Estimates, from a fitted model

For each compound: ML-estimated thermal conductivity [W m⁻¹ K⁻¹]; ML-estimated melting point [K]
ordered Mg0.5Cd0.5SnAs2, 3.59 999
Cd0.49Sr0.51F2 (#225), 2.17 1409
CsIF4, 0.60 530
Cs3Cd2Ag15Te10S, 0.190 1030
ScClO, 8.3 1757
AgNaSe, 0.78 1153
Y3Al5S12, 2.65 1472
Zn7Te3I3Br3O25, 1.11 931
NaYSi, 2.48 1488
Ni2TiIn0.5C0.5, 14.5 1654
Cd0.93Be0.07Te, 2.28 1234
Sr2GdInSe5, 0.83 1463
BiAs0.4Sb0.6, 2.97 666
Mo3O4Cl, 8.6 1614
KY0.92Gd0.08W2O8, 3.14 1580
LiY0.73Lu0.27F4, 4.36 1117
SrKSb, 1.45 1344
NaHoAs2O7 (#15), 2.58 1413
Ag4TiS4O16, 0.94 799
Pt3P2S8, 4.01 920
AlIn2Sb3, 4.96 905
Li2ZrWO6, 3.40 1684
Y1.99Ni0.01O3, 11.3 2685
SnTe1.7Se0.3, 0.89 833
Na3As11, 1.36 692
Ca4GdPr3O10, 1.32 2170
Mg0.8Pd1.2, 102 1495
Hg3BrCl7, 0.427 459
BaLaInO4 (barium lanthanum indate), 2.10 1951
Ba3As2 (tribarium diarsenide), 0.89 1597
Sn0.97Ge0.03Te, 2.52 1011
GeIn2S, 2.60 844